Estimated by a model fitted to DFT

- UO₃(100) [Pm-3m] on a SrHfO₃(010) [Pnma] substrate: ML-r²SCAN+rVV10 work of separation per unit area 1.54 J/m2